Estimated by a model fitted to DFT

* hexagonal Cd (10-10) on top of tetragonal TaO2 (110): surrogate r2SCAN+rVV10 ideal work of separation (W_sep) 0.96 J m⁻²
* cubic BN (110) on top of cubic MgTe2 (110): surrogate r2SCAN+rVV10 ideal work of separation (W_sep) 0.35 J m⁻²